Properties predicted by machine learning for materials that may not exist (not calculations).

Calculations on Ca₅Ir₃ (P4/mmm) with ML-r²SCAN yield a plasma frequency of 3.24 eV.
With ML-r2SCAN+rVV10, we obtain for Y₂ZnInBi₂ (I4/mmm) a plasma frequency of 3.95 eV.
With ML-r²SCAN, we obtain for WCo₃ (P6₃/mmc) a plasma frequency of 2.45 eV.
With ML-r²SCAN, we obtain for Y₃ScGa₄Ag₈ (P6̄m2) a plasma frequency of 3.97 eV.
With ML-r²SCAN, we obtain for YMg2Ti4Co2P6 (P-3) a plasma frequency of 1.86 eV.
With ML-r2SCAN+rVV10, from the Fermi surface, we obtain for Ag3Sn6As (P21/m) a mean plasma frequency of 3.80 eV.
With ML-r²SCAN, we obtain for BaAuZn2 (R3m) a plasma frequency of 4.98 eV.
Calculations on LaZr₃Ag₄ (C2/m) with ML-r²SCAN yield a plasma frequency of 2.89 eV.
With ML-r²SCAN, we obtain for Y₂Ru₃Ga (P6₃/mmc) a plasma frequency of 3.32 eV.
Calculations on Sc₃SnTe₂ (Immm) with ML-r2SCAN+rVV10 yield a plasma frequency of 3.55 eV.
Calculations on Al₂Zn₃Ga₂Ni₃ (F4̄3m) with ML-r²SCAN yield a plasma frequency of 6.29 eV.
With ML-r²SCAN, we obtain for Ca₃Hf₃Ga₆CuPt₄ (Immm) a plasma energy in r2SCAN of 2.90 eV.
Calculations on TaRh3Ge3 (Ia-3d) with ML-r²SCAN yield a plasma frequency of 2.82 eV.
Calculations on Zr₅AuP₃ (P6₃/mcm) with ML-r²SCAN yield a plasma frequency of 2.79 eV.
Calculations on BaPtSn4 (P6/mmm) with ML-r²SCAN yield a plasma frequency of 4.47 eV.
With ML-r²SCAN, we obtain for Zr₃Ru₂Be₄ (C2/m) a plasma frequency of 3.44 eV.
Calculations on Ba₂₁Cu₇TcN₄₃ (Pm3̄) with ML-r2SCAN, from the Fermi surface yield a mean plasma frequency of 0.71 eV.
Calculations on MoPt₂Au (P4/mmm) with ML-r²SCAN yield a plasma frequency of 6.05 eV.
Calculations on Sc₅InBi₂ (R3m) with ML-r²SCAN yield a plasma frequency of 1.56 eV.
With ML-r²SCAN, we obtain for Tb₁₁Rh₄Cd₉ (Cmmm) a plasma frequency of 2.72 eV.
Calculations on Ca₁₂Bi₄Se₃S (P3₁21) with ML-r2SCAN+rVV10 yield a plasma frequency of 1.05 eV.
Calculations on V₂₇Ga₉Sn₃W (Cm) with ML-r²SCAN yield a plasma frequency of 1.41 eV.
Calculations on Re₆ZnAl₂ (I4/mmm) with ML-r²SCAN yield a plasma frequency of 3.45 eV.
With ML-r²SCAN, we obtain for Ge₂Ir₂O₃ (P1̄) a plasma frequency of 3.38 eV.